These calculated values have been blurred a little, so none is exact.

Estimated hole barrier for crystalline Os on amorphous ZrO2 (remark: a learned potential made the glass; doubtful) (approximate r²SCAN with HSE06 band edges): 3.6 eV.
[approximate r²SCAN with HSE06 band edges] The hole barrier for the AlSb(001)/Ni2Ge interface (remark: this method failed a lab check: a barrier's change between two contacts on one III–V crystal; this method failed a lab check: a barrier's change between two nitrides or other such compounds on Si or Ge) is about 0.72 eV.
Estimated hole barrier for an amorphous Sr0.9Hf0.1O1.1 gate dielectric on Ge (remark: a learned potential made the glass; this method failed its lab check) (approximate r²SCAN with hybrid band edges): 1.25 eV.
Question: For the ZnO(0001)/MoNi4 interface (remark: this method failed its lab check), what is the hole barrier in approximate r²SCAN with HSE06 band edges? Answer: 2.3 eV.
The approximate r²SCAN with HSE06 band edges result for the hole barrier of the InAs(001)/Bi interface (remark: this method failed a lab check: a barrier's change between two contacts on one III–V crystal; this method failed a lab check: a barrier's change between two nitrides or other such compounds on Si or Ge) is about 0.5 eV.
When Nb3Ga on c-BN(001) (remark: this method failed its lab check) is treated with approximate r²SCAN with HSE06 band edges, the hole barrier is about 1.59 eV.
In this work, the hole barrier for the diamond(111)/YGa2 interface (remark: this method failed its lab check) at the approximate r²SCAN with HSE06 band edges level is 1.66 eV.
Checked the approximate r²SCAN+rVV10 with HSE06 band edges hole barrier for the Mg(0001)–phosphorene monolayer interface (remark: this method failed a lab check: a barrier's change between two contacts, against spectra) and got about 1.8 eV.
The hole barrier for the RuO2(110)–GaS monolayer interface (remark: this method failed a lab check: a barrier's change between two contacts, against spectra), according to approximate r²SCAN+rVV10 with HSE06 band edges, is 1.25 eV.
Next is the CdSe(0001)/PdIn interface (remark: this method failed a lab check: a barrier's change between two contacts on one III–V crystal; this method failed a lab check: a barrier's change between two nitrides or other such compounds on Si or Ge), where approximate r²SCAN with HSE06 band edges puts the hole barrier at about 1.71 eV.
We consider the Ru(10-10)–ZrNCl monolayer interface (remark: this method failed a lab check: a barrier's change between two contacts, against spectra), for which the approximate r²SCAN+rVV10 with HSE06 band edges hole barrier is 3.2 eV.
